Fr5NbO4F2 (space group #38) was studied in ML-r2SCAN shifted to the HSE06 gap, where its E_onset (direct absorption, α = 10/μm) equals 6.0 eV.
(C4Gd2Te6Se4)(AsSe6)2 (space group #2) was studied in ML-r2SCAN+rVV10 shifted to the HSE06 gap, where its E_onset (direct absorption, α = 10/μm) equals 2.0 eV.
Within ML-r2SCAN shifted to the HSE06 gap, Li3YAs2 (space group #164) is found to have an E_onset (direct absorption, α = 10/μm) of 2.0 eV.
Within ML-r2SCAN+rVV10 shifted to the HSE06 gap, Cs2RbEuCl6 (space group R-3m) is found to have an E_onset (direct absorption, α = 10/μm) of 3.9 eV.
LaYTi2S6 (space group #11) was studied in ML-r2SCAN shifted to the HSE06 gap, where its E_onset (direct absorption, α = 10/μm) equals 1.8 eV.
SrPuV2O8 (space group #7) was studied in ML-r2SCAN shifted to the HSE06 gap, where its E_onset (direct absorption, α = 10/μm) equals 4.2 eV.
CuCrSiS4 (space group #162) was studied in ML-r2SCAN shifted to the HSE06 gap, where its E_onset (direct absorption, α = 10/μm) equals 2.4 eV.
RaFeF5 (space group #15) was studied in ML-r2SCAN+U shifted to the HSE06 gap, where its E_onset (direct absorption, α = 10/μm) equals 6.0 eV.
Ca3Sc2Sn3O12 (space group #230) was studied in ML-r2SCAN shifted to the HSE06 gap, where its E_onset (direct absorption, α = 10/μm) equals 5.4 eV.
SrGa2Y2O7 (space group #6) was studied in ML-r2SCAN shifted to the HSE06 gap, where its E_onset (direct absorption, α = 10/μm) equals 6.2 eV.
Within ML-r2SCAN+rVV10 shifted to the HSE06 gap, TiBrCl3 (space group #12) is found to have an E_onset (direct absorption, α = 10/μm) of 3.4 eV.
N10H12F4O (space group #4) was studied in ML-r2SCAN+rVV10 shifted to the HSE06 gap, where its E_onset (direct absorption, α = 10/μm) equals 6.5 eV.
Within ML-r2SCAN shifted to the HSE06 gap + spin-orbit coupling, CeTeO5 (space group #161) is found to have an E_onset (direct absorption, α = 10/μm) of 3.7 eV.
Hf4ZrSi3Sn2O18 (space group #119) was studied in ML-r2SCAN shifted to the HSE06 gap, where its E_onset (direct absorption, α = 10/μm) equals 4.3 eV.
MgTeO4 (space group #88) was studied in ML-r2SCAN shifted to the HSE06 gap, where its E_onset (direct absorption, α = 10/μm) equals 4.4 eV.
Within ML-r2SCAN shifted to the HSE06 gap, NaPN2 (space group C2/c) is found to have an E_onset (direct absorption, α = 10/μm) of 6.6 eV.
Within ML-r2SCAN shifted to the HSE06 gap, PbPuTi2O8 (space group C2/m) is found to have an E_onset (direct absorption, α = 10/μm) of 3.7 eV.
Within ML-r2SCAN shifted to the HSE06 gap, Cs3Rb9Dy4Ho2O15 (space group #2) is found to have an E_onset (direct absorption, α = 10/μm) of 5.3 eV.
MgAl2CdH10 (space group #64) was studied in ML-r2SCAN shifted to the HSE06 gap, where its E_onset (direct absorption, α = 10/μm) equals 5.5 eV.
Fr3Na2Cl5 (space group #71) was studied in ML-r2SCAN+rVV10 shifted to the HSE06 gap, where its E_onset (direct absorption, α = 10/μm) equals 6.8 eV.
Mn2Te3O8 (space group C2/c) was studied in ML-r2SCAN shifted to the HSE06 gap, where its E_onset (direct absorption, α = 10/μm) equals 4.5 eV.
Within ML-r2SCAN shifted to the HSE06 gap, GaCrS3 (space group C2/c) is found to have an E_onset (direct absorption, α = 10/μm) of 2.6 eV.
KMnAlO4 (space group #74) was studied in ML-r2SCAN+U shifted to the HSE06 gap, where its E_onset (direct absorption, α = 10/μm) equals 4.1 eV.
Within ML-r2SCAN+U shifted to the HSE06 gap, MnNb3Cr3Co2O15 (space group #2) is found to have an E_onset (direct absorption, α = 10/μm) of 3.5 eV.